Machine-learning estimates, not calculations

Formula & Method & Remark & Work of separation [J/m²] \\
\hline
VNi$_{3}$(101)/Ag$_{2}$BaGeS$_{4}$(100) interface & ML-estimated r2SCAN+rVV10 & this method failed a lab check: work of separation & 2.6 \\
CaMg$_{2}$As$_{2}$(0001)/Sm$_{2}$O$_{2}$S(0001) interface & ML-estimated r2SCAN+rVV10 & - & 0.9 \\